Output of a DFT surrogate.

Compound; Symmetry; Case; Method; Remark; Result
Mo3Pb electrode on Al2O3; -; -; ML-r²SCAN; a learned potential made the glass; unrelaxed work of adhesion 0.49 J/m^2
Cr(110) deposited on Hf-ended SrHfO3(101) (orthorhombic perovskite type); -; -; ML-r²SCAN+rVV10 with HSE06 band edges; -; Schottky barrier Φn 2.03 eV
protactinium hydride; Pm-3n; -; ML-r²SCAN; -; ΔHf -0.41 eV per atom
Ni3Ca electrode on SiO2; -; -; ML-r²SCAN; a learned potential made the glass; unrelaxed work of adhesion 1.77 J/m^2
intermetallic NbIrFe; F-43m; pair of Nb_Fe and Fe_Nb antisite defects, charge: 0; ML-r²SCAN; -; energy cost of swapping two nearby atoms 0.57 eV
VPt4Zn3; P4/mmm; -; ML-r²SCAN; -; shear modulus 84 GPa
MgNi2; Immm; (101) surface; ML-RPBE; -; RPBE ΔE_ads(*H) -0.59 eV
LaS3Sb; P2_12_12_1; -; ML-r²SCAN; -; shear modulus 20.8 GPa
AuMg on amorphous SiO2; -; -; ML-r²SCAN; a learned potential made the glass; unrelaxed work of adhesion 1.14 J/m^2
(131)-oriented As5Ca6Te surface; C2/m; -; ML-r²SCAN+rVV10; -; surface energy 0.65 J/m^2
ruthenium zinc arsenide (Ru6Zn5As); C2/m; -; ML-r²SCAN; -; B0 212 GPa
francium lithium vanadium sulfide (Fr2LiVS4); Fddd; Fr on the vanadium site, in the growth that favours it most; ML-r²SCAN+rVV10 with HSE06 band edges; further charges may be stable; formation energy with the Fermi level at midgap 3.33 eV
amorphous Hf93Lu7 oxynitride with 25% N; -; -; ML-r²SCAN+rVV10; a learned potential made the glass; density 9.84 g/cm3
(10-11)-oriented AsBO3Sr3 surface; P6_3/mmc; -; ML-r²SCAN; -; surface energy 0.98 J/m^2
BiCs20F8P3S16; P1; -; ML-HSEsol; -; predicted Eg 2.46 eV
P-3m1 SiTe2(0001) on I-42d CuInS2(101); -; -; ML-r²SCAN+rVV10; this method failed a lab check; ideal work of separation 0.30 J/m^2
amorphous Nb87Fe13 oxide; -; -; ML-r²SCAN+rVV10; a learned potential made the glass; density 4.27 g/cm3
a-As8Sb57Te35; -; -; ML-r²SCAN+rVV10; a learned potential made the glass; density 5.99 g/cm3
CPSb2Zr4; P-3m1; pair of P_C and C_P antisite defects, charge: 0; ML-r²SCAN; -; energy cost of swapping two nearby atoms 1.21 eV
Fm-3m SnF3(100) with a Fm-3m Cu(111) overlayer; -; -; ML-r²SCAN+rVV10 with HSE06 band edges; this method failed a lab check; Schottky barrier Φn 1.13 eV
barium monoxide; P6_3/mmc; F dopant on an O site; ML-r²SCAN with HSE06 band edges; further charges may be stable; E(+/0) - E_VBM 3.79 eV
H4Pt3C3N2O5; P1; -; ML-r²SCAN+rVV10; without LO-TO splitting; maximum zone-center phonon frequency (no LO-TO splitting) 3559 1/cm
β-Al0.75In0.5Ga0.75O3/β-Al0.25Ga1.75O3 interface on β-Al0.5In0.5GaO3(010); -; -; an ML model of a dielectric-dependent hybrid with spin–orbit coupling; this method failed a lab check; Ev(first layer) - Ev(second layer) -0.06 eV
Bi4Pd15PtSi6; P2_12_12_1; -; ML-r²SCAN+rVV10; -; B0 138 GPa